# Learned estimates of DFT results for materials that may not exist (not first-principles results)

Calculations on a film of PtCoO2 on ZnO (0001) with ML-r2SCAN yield an interface energy of -0.22 J/m². Calculations on WRh3 on ZnO(10-10) with ML-r2SCAN yield an interface energy of 2.07 J/m². Calculations on a film of GdSi on CdTe (110) with ML-r2SCAN yield an interface energy of -0.16 J/m². With ML-r2SCAN, we obtain for a film of V3Rh on SiGe (110) an interface energy of 0.51 J/m². Calculations on a film of IrGa on Ga2AsP (001) with ML-r2SCAN yield an interface energy of 0.78 J/m². Calculations on a film of TaB2 on InGaAs2 (110) with ML-r2SCAN yield an interface energy of 1.30 J/m². With ML-r2SCAN, we obtain for a film of YAu on In2AsP (001) an interface energy of -0.69 J/m². Calculations on a film of Ni2In on InGaAs2 (110) with ML-r2SCAN yield an interface energy of 0.34 J/m². With ML-r2SCAN, we obtain for a film of Pd2Si on AlAs (110) an interface energy of 1.03 J/m². With ML-r2SCAN, we obtain for a film of Nb4N5 on α-Ga2O3 (11-20) an interface energy of -0.65 J/m². With ML-r2SCAN, we obtain for La4Rh3 on Ge(001) an interface energy of -0.73 J/m². With ML-r2SCAN, we obtain for GdB6 on diamond(110) an interface energy of 4.04 J/m². Calculations on a film of CuTe on InP (001) with ML-r2SCAN yield an interface energy of 0.37 J/m². Calculations on a film of Er5Ga3 on AlGaSb2 (001) with ML-r2SCAN yield an interface energy of -0.53 J/m². With ML-r2SCAN, we obtain for a film of TaIr3 on SiGe (110) an interface energy of 0.58 J/m². With ML-r2SCAN, we obtain for a film of ScAs on GaP (001) an interface energy of 0.70 J/m². Calculations on a film of AuGa on Si (111), with segregated Ir with ML-r2SCAN yield an interface energy of 0.20 J/m². Calculations on Pd5In3 on AlGaSb2(110) with ML-r2SCAN yield an interface energy of 0.30 J/m². With ML-r2SCAN, we obtain for a film of ScRh on 4H-SiC (000-1) an interface energy of 1.70 J/m². With ML-r2SCAN, we obtain for a film of TiSi on SiGe (110) an interface energy of 1.42 J/m². Calculations on a film of ZrMo2 on α-Ga2O3 (11-20) with ML-r2SCAN yield an interface energy of -3.58 J/m². With ML-r2SCAN, we obtain for a film of PtGa2 on 6H-SiC (000-1) an interface energy of 1.60 J/m². Calculations on a film of VSn2 on ZnO (0001) with ML-r2SCAN yield an interface energy of 0.00 J/m². With ML-r2SCAN, we obtain for a film of VIr on Si (001), with segregated N an interface energy of 0.26 J/m².